Predictions of a model fitted to DFT for materials that may not exist (not simulated directly):

## P3121 BeF2(10-10) on F-43m AlAs(110)
ML-r2SCAN+rVV10 results
remark: this method failed a lab check
ideal work of separation (W_sep): 0.99 J/m²

## GaK2LiN2 (Ibam, No. 72)
ML-r2SCAN+rVV10, quasi-harmonic to first order results
r²SCAN orientation-averaged coefficient of linear thermal expansion at room temperature: 20.3 ppm/K

## B2Ba2CaO6 (C2/m, No. 12), lithium at the calcium position (Li_Ca)
ML-DD-RSH-CAM results
remark: further charges may be stable
(0/−) level relative to the valence band maximum: 2.18 eV

## Li2Se4SnZn (P2/m, No. 10)
ML-HSE results
predicted band-gap energy: 0.19 eV

## β-Al0.5In0.25Ga1.25O3/β-AlIn0.5Ga0.5O3 interface, strained to β-Ga2O3 (−201)
an ML model of a dielectric-dependent hybrid + spin-orbit coupling results
remark: this method failed a lab check
VBO (β-Al0.5In0.25Ga1.25O3 relative to β-AlIn0.5Ga0.5O3): -0.08 eV

## AlPSb (Sb content 37.5%)/InAlP (In content 50%) interface, strained to GaAs (001)
ML-HSE06 + spin-orbit coupling results
remark: this method failed a lab check
CBO (In0.5Al0.5P relative to AlP0.625Sb0.375): 0.12 eV

## NbSe3Tl (P212121, No. 19), (010) surface plane
ML-r2SCAN+rVV10 results
ionization potential (IP): 5.50 eV

## GeO2 (Pbcn, No. 60), nitrogen at the oxygen position (N_O)
ML-r2SCAN with HSE06 band edges results
remark: further charges may be stable
(0/−) level relative to the valence band maximum: 2.89 eV